calcium metavanadate (C2/m), Li-for-Ca substitution / an ML model of the study of a defect (r²SCAN, against HSE06's band edges) (remark: further charges may be stable) / energy of formation of the defect with the Fermi energy at the gap centre, in the growth limit that favours it: 1.0 eV
rhombohedral AgScO₂(0001) deposited on tetragonal MgF₂(100), lattice match 2 / ML-r²SCAN+rVV10 with HSE06 band edges / valence band step from MgF₂ to AgScO₂: 6.6 eV
Ca₆Sn₂O (Fm3̄m), H interstitial / an ML model of the study of a defect (r²SCAN, against HSE06's band edges) (remark: further charges may be stable) / energy of formation of the defect with the Fermi energy at the gap centre, in the growth limit that favours it: 0.3 eV
TaRu2Mg (Fm-3m) / ML-r2SCAN meta-GGA / formation enthalpy: -0.4 eV atom⁻¹
Cs₈Y₄Ga₄Cl₂₁F₃ (P2₁/c) / ML-r²SCAN+rVV10 (remark: without LO-TO splitting) / highest phonon wavenumber at q = 0 (without LO–TO splitting): 411 cm^-1
AgScTe₂ (I4̄2d) / ML-r²SCAN+rVV10, quasi-harmonic to first order / αV/3 at 300 K (r2SCAN): 4 ×10⁻⁶ K⁻¹
RhTiRuO₆ (P3̄1c) / ML-r2SCAN meta-GGA / formation enthalpy: -1.7 eV atom⁻¹
NiS3 (Aea2), P on S's site / ML-r²SCAN+rVV10 with HSE06 band edges (remark: further charges may be stable) / (0/−1) charge transition level above the VBM: 0.8 eV
AgZnGaS₃ (Cm) / ML-r2SCAN meta-GGA / average linear thermal expansion coefficient at 300 K: 7 ×10⁻⁶ K⁻¹
PbSnO₃/Pb₀.₅Ca₀.₅ZrO₃ interface, pseudomorphic on CaZr₀.₇₅Ti₀.₂₅O₃(001) / an ML model of a dielectric-dependent hybrid + SOC (remark: this method failed a lab check) / conduction band step from PbSnO₃ to Ca₀.₅Pb₀.₅ZrO₃: 1.8 eV
Sc₃CrRu₄ (001) surface (P4/mmm) / ML-r2SCAN meta-GGA / WF: 3.0 eV
LaY₂Pt₃Sb₃ (P1) / ML-HSE06 hybrid DFT / predicted VBM–CBM gap: 0.7 eV
YPtBi₂ (P4/nmm) / ML-r2SCAN meta-GGA / unscreened plasma frequency: 4.7 eV
RuTeO₃ (R3̄) / ML-r²SCAN+rVV10 / modulus of rigidity: 24 GPa
InSbSe (P2₁3) / ML-r2SCAN meta-GGA / lattice contribution to the thermal conductivity at 300 K (directional average, single isotope per element, r2SCAN + BTE): 2.1 W/mK
ZrNiAs (100) surface (Pnma) / ML-r2SCAN meta-GGA / surface energy σ: 1.9 J/m²
GaP₀.₃₁₂₅As₀.₆₈₇₅/In₀.₄₃₇₅Al₀.₃₇₅Ga₀.₁₈₇₅As interface, pseudomorphic on InP(001) / ML-HSE06 + SOC (remark: this method failed a lab check) / conduction band step from GaAs₀.₆₈₇₅P₀.₃₁₂₅ to In₀.₄₃₇₅Al₀.₃₇₅Ga₀.₁₈₇₅As: 0.0 eV
NbON (P21/c), W on Nb's site / ML-r²SCAN with HSE06 band edges (remark: further charges may be stable) / (0/−1) charge transition level above the VBM: 2.7 eV
Ca2Pd2B (Fdd2) / ML-r2SCAN meta-GGA / modulus of rigidity: 27 GPa
GaRuGe (112) surface (Pnma) / ML-r2SCAN meta-GGA / WF: 4.6 eV
TaNi₁₄Ir (100) surface (Pm3̄m) / ML-r2SCAN meta-GGA / surface energy σ: 2.5 J/m²
SiO₂/HfO₂ (amorphous, oxide dipole layer with Ho/Nb = 75/25) / ML-r2SCAN meta-GGA (remark: a learned potential made the glass; this method failed a lab check; the HfO2 is largely crystalline) / ΔVT: -0.23 V
CdNi/a-HfO₂ interface, interfacial oxygen 7 nm⁻² / ML-r2SCAN meta-GGA (remark: a learned potential made the glass) / ideal work of separation with unrelaxed surfaces: 2.8 J/m²
Cs₂TaCl₆ (100) surface (Fm3̄m), from the bulk band edges / ML-r²SCAN+rVV10 / ionization potential (IP): 3.6 eV
amorphous As47Mg43Ti10 oxide / ML-r2SCAN meta-GGA (remark: a learned potential made the glass) / predicted band gap including tail states: 3.3 eV
amorphous Ta₂O₅-La₂O₃ (molar ratio 91:9) / ML-r²SCAN with HSE06's shift (remark: a learned potential made the glass; this method failed a lab check) / predicted Tauc bandgap Eg: 4.7 eV
amorphous Sb18S58Te24 / ML-r²SCAN+rVV10 (remark: a learned potential made the glass) / Young's modulus (Y): 18 GPa
cubic Sc₃InN(110)/cubic CoAl(110) interface / ML-r²SCAN+rVV10 (remark: this method failed a lab check) / work of separation: 2.7 J/m²
Mg₂ZnTe₃ (Cc), Li-for-Zn substitution / ML-r²SCAN+rVV10 with HSE06 band edges (remark: further charges may be stable) / (0/−1) charge transition level above the VBM: 0.4 eV
Np₂Mn₆Ga₂C₂N₃ (P6₃mc) / ML-r2SCAN meta-GGA / predicted VBM–CBM gap: 0.0 eV
KSc₄B₄O₂N (P3̄m1) / ML-r2SCAN meta-GGA (remark: without LO-TO splitting) / highest phonon wavenumber at q = 0 (without LO–TO splitting): 820 cm^-1
cubic CaO(100) deposited on anti-K2NiF4-type Ca₄Bi₂O(001) / ML-r²SCAN+rVV10 with HSE06 band edges / valence band step from Ca₄Bi₂O to CaO: -3.4 eV